manganese tin selenide (MnSn2Se4) (R-3m) by ML-DFT-r2SCAN → bulk modulus 29.1 GPa
hexagonal MoSe2 (0001)/cubic Rb2SnCl6 (111) junction by ML-r2SCAN+rVV10 (remark: this method failed a lab check) → work of separation 0.26 J/m²